Recall: the ML-estimated formation enthalpy of Pd5Bi3 is -0.35 eV/atom.
Recall: the ML-estimated volume modulus of Eu2FeOsO6 is 157 GPa.
Recall: the ML-estimated band gap of Mg0.9S0.1O is 6.9 eV.
Recall: the ML-estimated ionization potential of Cu2AsF12Ca4Cl5 is 8.85 eV.
Recall: the ML-estimated band gap of Cs2SeBr6 is 2.2 eV.
Recall: the ML-estimated formation enthalpy of orthorhombic Ce2CrN3 (#71) is -1.51 eV/atom.
Recall: the ML-estimated Debye θ of tetragonal TaNi2B2C (space group #139) is 399 K.
Recall: the ML-estimated band gap of Pb2N2Cl2O7 is 4.5 eV.